crystal & symmetry & functional & result \\
\hline
RbNaTl2Te2 & P-3m1 & ML-r²SCAN shifted to the HSE06 gap + SOC & birefringence Δn at long wavelengths 0.195 \\
La1 Pt1 Zn1 & Pnma, no. 62 & ML-r²SCAN & quasi-static Q$_{LSPR}$ (−ε$_1$/ε$_2$) at 633 nm 0.22 \\